Estimates, from a fitted model

# ML-estimated formation energy [eV/atom]; ML-estimated melting point [kelvins]
Te3N (Pm-3m, #221), 0.35, 578
CrIO, -1.49, 1373
Mn3Ni, -0.14, 1442
magnesium zirconate (MgZrO3) (R-3, #148), -3.50, 2317
GeTe2H4O10, -1.24, 817
Al4SiO4, -2.48, 1738
Ni1.68Zn0.32O, -0.81, 1410
GdSnCo4, -0.27, 1554